Estimated by a model fitted to DFT

{"formula": "silicon", "case": "complex of Se on a lattice site and a vanadium interstitial", "xc": "ML-HSE06 hybrid DFT", "binding energy (positive if they attract) (Se_Si(+1) + vanadium_i(+1) → Se_Si–vanadium_i(+2)) [eV]": 0.45}
{"formula": "rutile GeO2", "sg": "P42/mnm", "case": "Sb on Ge's site next to interstitial Fe", "xc": "estimated HSE06 hybrid DFT", "binding energy (positive if they attract) (between neutral defects) [eV]": 0.16}
{"formula": "InGaZnO4", "sg": "P2/m", "case": "Cd on Zn's site next to Sr on Ga's site, an ordered alloy", "xc": "ML-HSE06 hybrid DFT", "binding energy (positive if they attract) (Cd_Zn(0) + Sr_Ga(-1) → Cd_Zn–Sr_Ga(-1)) [eV]": -0.02}
{"formula": "low quartz (silica)", "case": "complex of a Cu-on-Si substitution and a N-on-O substitution", "xc": "ML-predicted HSE06 hybrid DFT", "binding energy (positive if they attract) (Cu_Si(0) + N_O(+1) → Cu_Si–N_O(+1)) [eV]": 3.89}
{"formula": "α-tin monoxide", "sg": "P4/nmm", "case": "complex of a C-on-Sn substitution and an O self-interstitial", "xc": "ML-predicted HSE06 hybrid DFT", "binding energy (positive if they attract) (C_Sn(0) + O_i(0) → C_Sn–O_i(0)) [eV]": 1.28}
{"formula": "alpha-Al2O3", "sg": "R-3c", "case": "Hf on Al's site next to Sc on Al's site", "xc": "surrogate HSE06 hybrid DFT", "binding energy (positive if they attract) (Hf_Al(-2) + Sc_Al(0) → Hf_Al–Sc_Al(-2)) [eV]": 1.38}
{"formula": "m-zirconia", "case": "complex of an As-on-O substitution and a N-on-O substitution", "xc": "ML-predicted HSE06 hybrid DFT", "binding energy (positive if they attract) (As_O(+5) + N_O(-1) → As_O–N_O(+4)) [eV]": 2.97}
{"formula": "β-silicon nitride", "case": "complex of an Al-on-Si substitution and a Sn-on-Si substitution", "xc": "ML-HSE06 hybrid DFT", "binding energy (positive if they attract) (Al_Si(-1) + Sn_Si(-2) → Al_Si–Sn_Si(-3)) [eV]": -0.82}